Estimated by a model fitted to DFT

1. tetragonal zirconium oxide, diffusion of interstitial molybdenum, q = +3: ML-predicted HSE06 migration barrier 2.65 eV
2. wurtzite aluminium nitride (P63mc, #186), lithium incorporated on the aluminum sublattice complexed with an interstitial manganese atom (Li(Al)–Mn(i)): ML-HSE06 E_bind for n-type limit, EF = Ec (energy released on pairing) 0.68 eV